Estimated by a model fitted to DFT

hexagonal WN(0001)/cubic Pd3Sn(100) was studied in ML-estimated r2SCAN+rVV10, where its work per unit area to separate the interface into two free surfaces equals 4.8 J/m^2.
Within ML-estimated r2SCAN+rVV10, hexagonal SrPd5(0001)/orthorhombic KAs(001) (remark: this method failed a lab check: work of separation) is found to have a work per unit area to separate the interface into two free surfaces of 1.5 J/m^2.